According to ML-r²SCAN+rVV10, C21H14IFO2S (space group P-1) has an effective hole mass of 8.7 m_e.
At the ML-r²SCAN+U level, CoMn₂Mg₃(SbO₄)₆ (space group P1) shows an effective hole mass of 9.8 m_e.
According to ML-r²SCAN+rVV10, AgZn₂GaSe₄ (space group I-42m) has an effective hole mass of 0.72 m_e.
At the ML-r²SCAN+rVV10 level, Sr₃SnI₂ (space group C2/c) shows an effective hole mass of 0.97 m_e.
At the ML-r²SCAN+U+rVV10 level, GaNb2F6 (space group C2/m) shows an effective hole mass of 2.45 m_e.
According to ML-DFT-r2SCAN, K₃ClO₄ (space group I-42m) has an effective hole mass of 8.6 m_e.
At the ML-DFT-r2SCAN level, C₁₂H₆O₄S₄ (space group P2₁/c) shows an effective hole mass of 3.7 m_e.
According to ML-r²SCAN+U, Sr₄ZrU₂FeO₁₂ (space group Cc) has an effective hole mass of 20.0 m_e.
According to ML-r²SCAN+rVV10, Rb₂Cu₂NpTe₄ (space group C2/m) has an effective hole mass of 0.86 m_e.
According to ML-r²SCAN+rVV10, Rb₃CaPa₃PbSe₁₁ (space group Pm-3m) has an effective hole mass of 0.57 m_e.
According to ML-r²SCAN+U, Cu₂Mn₃Ti(VO₄)₆ (space group P1) has an effective hole mass of 11.3 m_e.
At the ML-r²SCAN+rVV10 level, Gd(NO₃)₃·6H₂O (space group P-1) shows an effective hole mass of 33 m_e.
At the ML-r²SCAN+rVV10 level, Cs₂NpCl₂Br₄ (space group Pc) shows an effective hole mass of 12.5 m_e.
At the ML-DFT-r2SCAN level, Fr₂Mo₄O₁₃ (space group C2/m) shows an effective hole mass of 8.5 m_e.
According to ML-r²SCAN+rVV10, LiTaS₃ (space group P2₁/m) has an effective hole mass of 0.83 m_e.
At the ML-DFT-r2SCAN level, Lu₂Si₂Pb₅O₁₃ (space group R-3c) shows an effective hole mass of 4.2 m_e.
At the ML-DFT-r2SCAN level, Cs3PtH5 (space group P4/mbm) shows an effective hole mass of 0.87 m_e.
According to ML-r²SCAN+U, Pd₃Ti₅O₁₆ (space group Cm) has an effective hole mass of 5.6 m_e.
According to ML-r²SCAN+rVV10, MgTl2AgIBr6 (space group P-4) has an effective hole mass of 1.68 m_e.
At the ML-DFT-r2SCAN level, BaZnSe2 (space group Pnma) shows an effective hole mass of 0.80 m_e.
At the ML-DFT-r2SCAN level, KAgF6 (space group R-3m) shows an effective hole mass of 3.7 m_e.
At the ML-DFT-r2SCAN level, AuCrSe₂ (space group R3m) shows an effective hole mass of 0.81 m_e.
According to ML-HSE06 with spin-orbit coupling where it matters, averaged at 300 K, over all directions, BePt₂Se₃ (space group I-4m2) (carriers: both) has an average hole effective mass (HSE06) of 0.75 m_e.
According to an ML model of a calculation of effective masses (r²SCAN on HSE06's structure, without spin-orbit coupling), BaPo(BO₃)₂ (space group R-3) has an average effective mass of holes of 3.4 m_e.
At the ML-r²SCAN+rVV10 level, ordered Cs₀.₅K₀.₅NaPuBr₃Cl₃ (space group P1) shows an effective hole mass of 9.4 m_e.
At the ML-DFT-r2SCAN level, Y(TeO₃)F (space group P-1) shows an effective hole mass of 2.54 m_e.
According to ML-r²SCAN+rVV10, AgGaTeS (space group I2₁2₁2₁) has an effective hole mass of 0.68 m_e.
At the ML-r²SCAN+rVV10 level, SrPbS₂ (space group R-3m) shows an effective hole mass of 0.53 m_e.
According to ML-HSE06 with spin-orbit coupling where it matters, averaged at 300 K, over all directions, CaIn₂As₂ (space group P6₃/mmc) has an average hole effective mass (HSE06) of 0.142 m_e.
According to ML-DFT-r2SCAN, Lu2Zr2O7 (space group Amm2) has an effective hole mass of 1.95 m_e.
At the ML-r²SCAN+U level, K4AgPu3O12 (space group C2/m) shows an effective hole mass of 4.5 m_e.
According to ML-DFT-r2SCAN, InNpO₄ (space group I4₁md) has an effective hole mass of 5.6 m_e.